Estimated by a model fitted to DFT

We ran surrogate r2SCAN+rVV10 on rubidium iodide (110) [Fm-3m] on a gallium oxide (01-12) [R-3c] substrate and found that its work of separation is 0.4 J/m². We ran surrogate r2SCAN+rVV10 on Pt<sub>2</sub>B(0001) [P6<sub>3</sub>/mmc] on a Hf<sub>2</sub>Ge(101) [I4/mcm] substrate and found that its work of separation is 4 J/m². When Mo<sub>2</sub>GaC(0001) [P6<sub>3</sub>/mmc] on a Ru<sub>5</sub>Si<sub>3</sub>(010) [Pbam] substrate is calculated with surrogate r2SCAN+rVV10, the work of separation is 5.3 J/m². We ran surrogate r2SCAN+rVV10 on zirconium monotelluride (10-11) [P-6m2] on a praseodymium dihydride (111) [Fm-3m] substrate and found that its work of separation is 1.6 J/m². We ran surrogate r2SCAN+rVV10 on Mo<sub>2</sub>GaC(0001) [P6<sub>3</sub>/mmc] on a sodium(100) [Im-3m] substrate and found that its work of separation is 1.6 J/m². When Pm-3m SrHg(110) on P4mm BaTiO3(100) is calculated with surrogate r2SCAN+rVV10 (remark: this method failed a lab check: work of separation), the work of separation is 1.9 J/m². When CoGa<sub>3</sub>(100) [P4<sub>2</sub>/mnm] on a barium titanate (100) [P4mm] substrate is calculated with surrogate r2SCAN+rVV10 (remark: this method failed a lab check: work of separation), the work of separation is 1.6 J/m². When P42/nmc ZrO2(001) on P21 HfZrO4(001) [ferroelectric hafnia (100)] is calculated with surrogate r2SCAN+rVV10, the work of separation is 3.4 J/m². We ran surrogate r2SCAN+rVV10 on Pd<sub>3</sub>B(001) [Pnma] on a Zr<sub>5</sub>Te<sub>4</sub>(100) [I4/m] substrate and found that its work of separation is 1.5 J/m². When Pm-3m ScAl3(111) on Immm CsS(010) is calculated with surrogate r2SCAN+rVV10 (remark: this method failed a lab check: work of separation), the work of separation is 1 J/m². We ran surrogate r2SCAN+rVV10 on dititanium nitride (110) [P4<sub>2</sub>/mnm] on a vanadium pentoxide (001) [P2<sub>1</sub>/m] substrate (remark: this method failed a lab check: work of separation) and found that its work of separation is 5.2 J/m². We ran surrogate r2SCAN+rVV10 on yttrium disilicide (10-11) [P6/mmm] on a zirconium silicon selenide (001) [P4/nmm] substrate and found that its work of separation is 0.5 J/m². When iron(110) [Im-3m] on a Ti<sub>2</sub>InN(0001) [P6<sub>3</sub>/mmc] substrate is calculated with surrogate r2SCAN+rVV10, the work of separation is 5 J/m². When ScRh<sub>3</sub>(100) [Pm-3m] on a dinickel germanide (001) [Pnma] substrate is calculated with surrogate r2SCAN+rVV10, the work of separation is 3.9 J/m². When thallium indium diselenide (100) [I4/mcm] on a Sr<sub>4</sub>P<sub>2</sub>O(110) [I4/mmm] substrate is calculated with surrogate r2SCAN+rVV10, the work of separation is 0.5 J/m². When cobalt(10-10) [P6<sub>3</sub>/mmc] on a Ba<sub>2</sub>ZrO<sub>4</sub>(001) [I4/mmm] substrate is calculated with surrogate r2SCAN+rVV10 (remark: this method failed a lab check: work of separation), the work of separation is 1.4 J/m².